Machine-learning estimates, not calculations

ML-estimated r²SCAN+rVV10 gives HoHg (100) (Pm-3m) deposited on Y2Ti2O7 (100) (Fd-3m) (remark: this method failed a lab check: work of separation) a work of separation of 2.54 J/m².
ML-estimated r²SCAN+rVV10 predicts that Im-3m Mo(110) on Pm-3m HfIr3(110) has a work of separation of 5.69 J/m².
ML-estimated r²SCAN+rVV10 gives TiSi2 (010) (Fddd) deposited on As2Te3 (001) (C2/m) (remark: this method failed a lab check: work of separation) a work of separation of 1.13 J/m².
ML-estimated r²SCAN+rVV10 predicts that Ru (10-11) (P63/mmc) deposited on TiTe2 (0001) (P-3m1) has a work of separation of 2 J/m².
ML-estimated r²SCAN+rVV10 gives C2/c Nb2O5(100) on Fm-3m Cs2GeF6(111) a work of separation of 0.25 J/m².
ML-estimated r²SCAN+rVV10 predicts that Fm-3m YSb(100) on P-6m2 NbN(10-11) has a work of separation of 1.97 J/m².
ML-estimated r²SCAN+rVV10 gives Zr2Ni (110) (I4/mcm) deposited on Ru2B3 (10-11) (P63/mmc) a work of separation of 4.71 J/m².
ML-estimated r²SCAN+rVV10 predicts that SrAl4O7 (100) (C2/c) deposited on BaCO3 (100) (Pnma) has a work of separation of 0.85 J/m².
ML-estimated r²SCAN+rVV10 predicts that Cu2ZnGeS4 (001) (I-42m) deposited on Ba3GeO (010) (Pnma) has a work of separation of 1.07 J/m².
ML-estimated r²SCAN+rVV10 gives Ho (10-10) (P63/mmc) deposited on Pt2Ge3 (201) (Pnma) a work of separation of 3.36 J/m².
ML-estimated r²SCAN+rVV10 predicts that Hf3AlN (001) (Cmcm) deposited on Cu3Al (100) (Pmmn) has a work of separation of 3.06 J/m².
ML-estimated r²SCAN+rVV10 gives W (111) (Pm-3n) deposited on Tm (0001) (P63/mmc) a work of separation of 4.24 J/m².
ML-estimated r²SCAN+rVV10 gives LaTe (100) (Fm-3m) deposited on MoB (001) (I41/amd) a work of separation of 2.07 J/m².
ML-estimated r²SCAN+rVV10 gives NdHg (111) (Pm-3m) deposited on ZrSi (010) (Cmcm) a work of separation of 2.05 J/m².
ML-estimated r²SCAN+rVV10 predicts that ScPtSb (110) (F-43m) deposited on ZnSe2 (110) (Pa-3) has a work of separation of 1.59 J/m².
ML-estimated r²SCAN+rVV10 gives W (110) on Sc-terminated ScB2 (11−21) (remark: this method has passed no lab check, and failed one on pairs that react) a work of separation of 2.86 J/m².
ML-estimated r²SCAN+rVV10 predicts that W (110) (Im-3m) deposited on Sn (101) (I41/amd) has a work of separation of 2.97 J/m².
ML-estimated r²SCAN+rVV10 gives PtIn2 (110) (Fm-3m) deposited on V (110) (Im-3m) a work of separation of 3.22 J/m².
ML-estimated r²SCAN+rVV10 gives ZnGeN2 (010) (Pna21) deposited on CaCN2 (01-12) (R-3m) a work of separation of 0.98 J/m².
ML-estimated r²SCAN+rVV10 gives Pt5Se4 (001) (P21/c) deposited on TaB (010) (Cmcm) a work of separation of 3.43 J/m².
ML-estimated r²SCAN+rVV10 predicts that LiC (011) (Immm) deposited on Bi2OS2 (001) (P4/nmm) has a work of separation of 0.35 J/m².
ML-estimated r²SCAN+rVV10 predicts that Ti5Si3 (10-10) (P63/mcm) deposited on NbN (100) (Fm-3m) has a work of separation of 3.58 J/m².
ML-estimated r²SCAN+rVV10 gives YZn (110) (Pm-3m) deposited on PdTe2 (0001) (P-3m1) a work of separation of 2.25 J/m².
ML-estimated r²SCAN+rVV10 gives PtCoO2 (01-12) (R-3m) deposited on AuI (001) (P42/ncm) (remark: this method failed a lab check: work of separation) a work of separation of 0.45 J/m².
ML-estimated r²SCAN+rVV10 predicts that R-3c GaF3(01-12) on R-3c LaAlO3(0001) has a work of separation of 1.27 J/m².
ML-estimated r²SCAN+rVV10 predicts that P4/nmm LaOF(101) on P63/mmc WS2(0001) has a work of separation of 0.36 J/m².
ML-estimated r²SCAN+rVV10 gives Ni2Si (001) (Pnma) deposited on Y4C5 (010) (Pbam) a work of separation of 3.49 J/m².
ML-estimated r²SCAN+rVV10 gives Pt2B (10-10) (P63/mmc) deposited on CaSe (100) (Fm-3m) (remark: this method failed a lab check: work of separation) a work of separation of 0.98 J/m².
ML-estimated r²SCAN+rVV10 predicts that YNi2 (111) (Fd-3m) deposited on SiO2 (101) (P41212) (remark: this method failed a lab check: work of separation) has a work of separation of 3.52 J/m².
ML-estimated r²SCAN+rVV10 predicts that Fe (110) on W5Si3 (101) (remark: this method has passed no lab check, and failed one on pairs that react) has a work of separation of 4.61 J/m².
ML-estimated r²SCAN+rVV10 predicts that Ta3B2 (111) (P4/mbm) deposited on Co2Si (101) (Pnma) has a work of separation of 5.44 J/m².
ML-estimated r²SCAN+rVV10 predicts that Pa-3 ZnSe2(100) on Pca21 PtGeSe(010) has a work of separation of 1.1 J/m².